Surrogate-model predictions for known or invented materials (not simulated directly)

According to ML-r2SCAN meta-GGA, amorphous SiO2/HfO2 with an oxide layer of 75% Sm and 25% Ti (remark: a learned potential made the glass; this method failed a lab check; the HfO2 is largely crystalline) has a change in threshold voltage of -0.363 V. At the ML-r2SCAN meta-GGA level, a-SiO2/(Ba,Tc)Ox/a-HfO2 (Ba:Tc = 75:25 in the interlayer) (remark: a learned potential made the glass; this method failed a lab check; the HfO2 is largely crystalline) shows a change in threshold voltage of -1.055 V.